Estimates for ideal, clean interfaces

| compound | theory | remark | work of separation W_sep [J/m2] |
|---|---|---|---|
| Rb₂PtCl₆(100) covered by Co₂Si(100) | estimated r²SCAN+rVV10 | this method failed a lab check: work of separation | 0.8 |
| cubic PbTiO₃(100) covered by VP(101̄0) | estimated r²SCAN+rVV10 | this method failed a lab check: work of separation | 0.9 |